{"compound": "Ba₂Ni₂Cu", "space_group": "#8", "method": "ML-r2SCAN", "plasma frequency ω_p [eV]": 2.53}
{"compound": "Al8FeCo7Ni9", "space_group": "I-43m", "method": "ML-r2SCAN", "plasma frequency ω_p [eV]": 4.02}
{"compound": "Ti₃Cu₂Zn", "space_group": "#10", "method": "ML-r2SCAN", "plasma frequency ω_p [eV]": 3.12}
{"compound": "Y₂Lu₂Cu₃Ge₆PtAu₂", "space_group": "#115", "method": "ML-r2SCAN, from the Fermi surface", "mean free-carrier plasma frequency ω_pl [eV]": 3.84}